Provenance: each value below was estimated by a machine-learned model emulating the named method, and none was calculated or measured. Some random noise has been added.

What does estimated r2SCAN give for the work of separation (relaxed, with the impurity staying on whichever surface gives the lower energy) of the interface between W(110) and HfO2(001) (baddeleyite structure) containing 8.8 atoms/nm² of N (remark: not checked against measurements)? 0.8 J/m2.
We report the estimated r2SCAN relaxed separation work (lower of the values for leaving the impurity on the film or on the substrate) for a layer of Pt(111) on a substrate of Al2SiO5(101) (andalusite structure) with 12.0 Zr atoms per square nanometre sandwiched between them (remark: not checked against measurements) as 0.2 J/m2.
Here the relaxed work of separation (cost per unit area of detaching the film, with the impurity on the more favourable face) for Ir(001) bonded to baddeleyite-type ZrO2(-111) with 4.5e14 atoms/cm² of Al in between (remark: this method failed a lab check: a work of adhesion's change between two substrates) is given by estimated r2SCAN+rVV10 as about 2.1 J/m2.
With the estimated r2SCAN+rVV10 functional, the work of separation (relaxed, with the impurity staying on whichever surface gives the lower energy) for Ru(0001) bonded to HfO2(-111) (baddeleyite structure) with 4.6 atoms/nm² of Cl in between (remark: this method failed a lab check: a work of adhesion's change between two substrates) works out to 0.4 J/m².
The work of separation (relaxed, with the impurity staying on whichever surface gives the lower energy) that estimated r2SCAN+rVV10 assigns to V-ended 211 MAX-type V2AlC(0001) coated with Sn(100), with 11.3 atoms of Cl per square nanometre at the boundary (remark: this method has passed no lab check, and failed one on pairs that react) is about 0.76 J/m2.
When Sr(111) on V2C(111) (ζ-Fe2N structure) with Cl at 9.0 atoms per nm² between them (remark: this method has passed no lab check, and failed one on pairs that react) is treated with estimated r2SCAN+rVV10, the relaxed work of separation is 1.04 J/m2.
For an interface holding 0.14 ML of Cl between CuAu(101) and FeB-type TiSi(210) (remark: not checked against measurements), the work of separation expected from estimated r2SCAN is 1.10 J/m2.
Note on Au(001)/CaMoO4(001) (scheelite structure) with S impurities at 1.1e15 cm⁻² between film and substrate (remark: this method failed a lab check: a work of adhesion's change between two substrates): relaxed separation energy per unit area with estimated r2SCAN+rVV10 is 0.4 J/m2.
What does estimated r2SCAN+rVV10 give for the work of separation after relaxation of a film of TiN(001) on Zr-ended ZrB2(0001) (aluminium diboride structure) with 2.9 atoms/nm² of Ti at the interface (remark: this method has passed no lab check, and failed one on pairs that react)? 2.3 J/m2.
The estimated r2SCAN+rVV10 prediction for the relaxed film-substrate work of separation of Pt(001)/thortveitite-type Y2Si2O7(110) with 8.8 atoms/nm² of S between film and substrate (remark: this method failed a lab check: a work of adhesion's change between two substrates) is 0.6 J/m².
According to estimated r2SCAN+rVV10, the relaxed separation work for a film of Au(111) on lithium niobate-type LiNbO3(11-20) with S impurities at 9.8e14 cm⁻² at the interface (remark: this method failed a lab check: a work of adhesion's change between two substrates) equals 0.5 J/m².
In the estimated r2SCAN+rVV10 description of the Os(0001)/W-ended tungsten carbide-type WC(0001) boundary decorated with an amount of Cl equivalent to 0.62 ML (remark: this method has passed no lab check, and failed one on pairs that react), the relaxed work of adhesion is 0.46 J/m2.
For fluorite-type CaF2(111) coated with Pt3Sn(111), with 4.5e14 atoms/cm² of Zr at the boundary (remark: not checked against measurements), the work of separation at the estimated r2SCAN level of theory is about 0.61 J/m2.
The estimated r2SCAN prediction for the relaxed separation work (lower of the values for leaving the impurity on the film or on the substrate) of orthorhombic perovskite-type SrHfO3(001) coated with Pt(001), with B at 7.4 atoms per nm² at the boundary (remark: not checked against measurements) is 1.7 J/m².
In this work, the work of separation for the Ru(0001)/δ-MoN-type MoN(10-10) junction incorporating Mg at a dose of 1.1e15 cm^-2 (remark: this method has passed no lab check, and failed one on pairs that react) at the estimated r2SCAN+rVV10 level is about 2.85 J/m².
Our estimated r2SCAN+rVV10 estimate of the interfacial work of separation (both surfaces relaxed, impurity retained by the one that binds it more strongly) for Pt(111)/Al2O3(0001) (corundum structure) with S impurities at 1.3e15 cm⁻² between film and substrate (remark: this method failed a lab check: a work of adhesion's change between two substrates) is 0.48 J/m².
Here the work of separation for an interface holding F at a dose of 6.2e14 cm^-2 between Cd(0001) and lithium niobate-type LiTaO3(11-20) (remark: this method failed a lab check: a work of adhesion's change between two substrates) is given by estimated r2SCAN+rVV10 as about 1.3 J/m2.
Density functional theory with estimated r2SCAN+rVV10 puts the relaxed separation energy per unit area for CuAu(101) deposited over an amount of Ti equivalent to 0.86 ML on tetragonal zirconia-type HfO2(101) (remark: this method failed a lab check: a work of adhesion's change between two substrates) at about 3.0 J/m2.
